Machine-learning estimates, not calculations

| Compound | Method | Remark | Work of interfacial separation [J/m²] |
|---|---|---|---|
| ScPt3(100) grown on KSnAs(10-10) | ML-predicted r2SCAN+rVV10 | this method failed a lab check: work of separation | 1.87 |
| YB12(110) grown on TiSi2(010) (Cmcm) | ML-predicted r2SCAN+rVV10 | - | 3.62 |